Surrogate-model predictions for known or invented materials (not simulated directly):

Task: estimate the ML-r2SCAN result for NaK2Yb(PO4)2 (space group P-3m1, #164) (remark: without LO-TO splitting).
Answer: highest phonon wavenumber at q = 0 (without LO–TO splitting) 1169 1/cm

Q: What does ML-r2SCAN give for Sn solute in Mo at 450 K?
A: The free energy of grain boundary segregation is -0.9 eV.

Q: What does ML-r²SCAN+rVV10 give for a-(PbO)0.45(ZrO2)0.33(ZnO)0.22 (remark: a learned potential made the glass)?
A: The density is 6.9 g/cm³.

Task: estimate the ML-r²SCAN+U result for Ra2U3Co3O15 (space group I4/m) (remark: without LO-TO splitting).
Answer: highest phonon wavenumber at q = 0 (without LO–TO splitting) 757 1/cm

Task: estimate the ML-r²SCAN with HSE06 band edges result for ScNi on a 4H-SiC(000-1) substrate (remark: this method failed a lab check).
Answer: electron Schottky barrier 1.3 eV

Task: estimate the ML-r2SCAN result for amorphous Hf63Lu28Zr9 oxide (remark: a learned potential made the glass).
Answer: DC dielectric constant 18

Q: What does ML-r2SCAN give for a neutral Ti vacancy (V_Ti) in BaTi2Al20 (space group Fd-3m, #227) (Ti-rich)?
A: The E_f is 2.6 eV.

Task: estimate the ML-r²SCAN with HSE06 band edges result for Pd2Ga on an aluminum nitride (0001) substrate (remark: this method failed a lab check).
Answer: electron Schottky barrier 2.6 eV

Task: estimate the ML model of a dielectric-dependent hybrid with spin–orbit coupling result for β-Al0.75Ga1.25O3/β-Al0.5In0.25Ga1.25O3 on β-Al0.5Ga1.5O3(−201) (remark: this method failed a lab check).
Answer: E_v(β-Al0.75Ga1.25O3) - E_v(β-Al0.5In0.25Ga1.25O3) -0.3 eV

Task: estimate the ML-r2SCAN result for Er10Ti2Sn3Se10S15 (space group P-1, #2) (temperature: 300).
Answer: average lattice thermal conductivity κ_L at 300 K without isotope scattering (Boltzmann transport equation, r2SCAN) 1.6 W/mK

Q: What does ML-r2SCAN give for Pd2Ga on an AlGaN2(10-10) substrate?
A: The interfacial energy per unit area (γ_int) is 2.0 J m⁻².

Task: estimate the ML-HSE06 result for Nd on Ba's site in Ba2In2O5 (space group Ima2) (remark: further charges may be stable; 4f levels left out).
Answer: (0/−) defect level above the top of the valence band 2.5 eV

Task: estimate the ML-r²SCAN+rVV10 with HSE06 band edges result for GaO2H(100) on top of BaO2H2(001).
Answer: E_v(GaO2H) - E_v(BaO2H2) -1.4 eV

Task: estimate the ML-r²SCAN+rVV10 result for a niobium diselenide contact to ML molybdenum ditelluride.
Answer: W_ad (unrelaxed) 0.3 J m⁻²

Task: estimate the ML-r²SCAN+rVV10 result for amorphous Ni88Al12 oxide (remark: a learned potential made the glass).
Answer: tensile modulus 110 GPa

Q: What does ML-r²SCAN+rVV10 give for Ta3PV4O20 (space group Pm)?
A: The heat of formation is -2.7 eV/atom.

Q: What does ML-r²SCAN+rVV10 give for a Cs3Cd2TaS6(101) slab (space group C2/c, #15)?
A: The surface energy σ is 0.3 J m⁻².

Q: What does ML-r²SCAN+rVV10 give for copper zinc silicon sulfide (010) grown on Ba3P4(010) (remark: this method failed a lab check)?
A: The work of separation per unit area is 0.6 J m⁻².

Q: What does an ML model of a dielectric-dependent hybrid with spin–orbit coupling give for the junction between β-Al0.75In0.25GaO3 and β-Al0.75Ga1.25O3 on β-Al1.25Ga0.75O3(−201) (remark: this method failed a lab check)?
A: The E_v(β-Al0.75In0.25GaO3) - E_v(β-Al0.75Ga1.25O3) is 0.2 eV.

Q: What does ML-r2SCAN give for Li3LuZnP4O14 (space group P-1)?
A: The static relative permittivity is 7.

Task: estimate the ML-HSE06 on a learned potential's paths result for N migration by the vacancy mechanism in InAcN2 (space group Pna21) (charge: -3, path: the easiest).
Answer: migration energy barrier 1.0 eV

Task: estimate the ML-r²SCAN+U+rVV10 result for the (001) surface of GeO(SO4) (space group P4/n, #85).
Answer: E_vac − E_VBM 9.5 eV

Task: estimate the ML-HSE06 with spin–orbit coupling result for Al0.5Ga0.5Sb/MgSe on InP(001) (remark: this method failed a lab check).
Answer: E_v(Al0.5Ga0.5Sb) - E_v(MgSe) 2.5 eV

Task: estimate the ML-r2SCAN result for a neutral Rh vacancy (V_Rh) in Sc2Rh5SiB2 (space group P4/mbm, #127) (Rh-rich).
Answer: E_f 2.5 eV

Q: What does ML-r²SCAN+rVV10 with HSE06 band edges give for Ba2PdF6(100) on top of barium tungstate (101)?
A: The E_v(Ba2PdF6) - E_v(BaWO4) is 0.4 eV.

Q: What does ML-HSE06 give for MnRuAlGe (space group F-43m, #216)?
A: The estimated band gap is 0.0 eV.

Q: What does ML-r2SCAN give for a W2Co21C6(111) slab (space group Fm-3m, #225)?
A: The surface energy σ is 2.4 J m⁻².

Q: What does ML-r²SCAN+rVV10 with HSE06 band edges give for interstitial H (H_i) in CsTaH2Cl8 (space group P-1, #2) (remark: further charges may be stable)?
A: The (+/0) defect level above the top of the valence band is 2.8 eV.

Task: estimate the ML-r2SCAN result for AuGa3Al (space group P-1, #2).
Answer: plasma energy ħω_p 6.5 eV

Q: What does ML-PBEsol give for NaLa2Si2SBr (space group R3m)?
A: The modulus of rigidity (G) is 23 GPa.

Q: What does ML-r²SCAN+rVV10 give for PrMg(111) grown on VTc(111) (remark: this method failed a lab check)?
A: The work of separation per unit area is 3.5 J m⁻².

Q: What does ML-r²SCAN+rVV10 give for a-(Al2O3)0.408(TiO2)0.366(ZnO)0.225 (remark: a learned potential made the glass)?
A: The tensile modulus is 136 GPa.